1. SnO monolayer on a Sn (100) electrode: ML-r²SCAN+rVV10 with HSE06 band edges (remark: this method failed a lab check) electron barrier 1.8 eV
2. film of NbAs2 (20-1) [C2/m] on AlInAs2 (112) [P-4m2] [zincblende (110)], coincidence cell 4: ML-r²SCAN+rVV10 (remark: this method failed a lab check) work of separation 1.1 J/m²